Estimates from a network trained on simulations for possibly hypothetical materials:

ML-r2SCAN meta-GGA run on MgPtZn₂ [Cmcm] finished: mean ε2 over 800–2500 nm (interband only, no Drude term) = 41.9
ML-r2SCAN meta-GGA run on WAuMnIr [Pmmm] finished: mean ε2 over 800–2500 nm (interband only, no Drude term) = 41.5
ML-r2SCAN meta-GGA run on W₅Pt [Cmmm] finished: mean ε2 over 800–2500 nm (interband only, no Drude term) = 54.8
ML-r2SCAN meta-GGA run on V₂MoY [P4/mmm] finished: mean ε2 over 800–2500 nm (interband only, no Drude term) = 41.3
ML-r2SCAN meta-GGA run on Pt₅CuZn₄ [P4/mmm] finished: mean ε2 over 800–2500 nm (interband only, no Drude term) = 18.6
ML-r2SCAN meta-GGA run on Y₃Mg₂Sc₃Rh₈ [P4mm] finished: mean ε2 over 800–2500 nm (interband only, no Drude term) = 42.5
ML-r2SCAN meta-GGA run on Ba3Pt2Mg9 [Immm] finished: mean ε2 over 800–2500 nm (interband only, no Drude term) = 38.1
ML-r2SCAN meta-GGA run on Ac3Ni6Sb2 [C2/m] finished: mean ε2 over 800–2500 nm (interband only, no Drude term) = 34.6